Approximate values: calculated results with some random noise added.

As for the interface of Hg0.1875Cd0.8125Se0.125Te0.875 with MgTe on a (001) CdTe substrate, the hole barrier from the first layer into the second with approximate HSE06 + SOC comes out at 0.7 eV.
We consider the interface of InxAl1−xP (x = 0.5625) with In0.3125Ga0.6875As0.8125P0.1875 on a (001) InP substrate, for which the approximate HSE06 + SOC hole barrier from the first layer into the second is -0.38 eV.
Result for the interface of Ge with InxAl1−xP (x = 0.3125) on a (110) Ge substrate, approximate HSE06 + SOC level, hole barrier from the first layer into the second: 1.24 eV.
The short answer is that the approximate HSE06 + SOC hole barrier from the first layer into the second for the interface of AlAs1−xPx (x = 0.9375) with GaAs1−xPx (x = 0.9375) on a (001) GaP substrate is -0.62 eV.
The approximate HSE06 + SOC functional places the hole barrier from the first layer into the second for the interface of AlxGa1−xAs (x = 0.75) with Ge on a (110) Cd0.1875Mg0.8125S substrate at about -1.01 eV.
Within the approximate HSE06 + SOC approximation, the hole barrier from the first layer into the second for the interface of Si1−xGex (x = 0.625) with Ge on a (110) Si0.25Ge0.75 substrate takes the value about -0.24 eV.
According to approximate HSE06 + SOC, the hole barrier from the first layer into the second for the interface of AlAs0.0625P0.75Sb0.1875 with In0.125Al0.875As0.25P0.75 on a (110) GaAs substrate equals about 0.26 eV.
Note on the interface of Al0.625Ga0.375As0.8125P0.1875 with AlxGa1−xAs (x = 0.375) on a (110) GaAs substrate: hole barrier from the first layer into the second with approximate HSE06 + SOC is 0.0 eV.
Density functional theory with approximate HSE06 + SOC puts the hole barrier from the first layer into the second for the interface of CdxMg1−xSe (x = 0.4375) with MgS0.0625Se0.4375Te0.5 on a (110) CdSe substrate at about -0.4 eV.
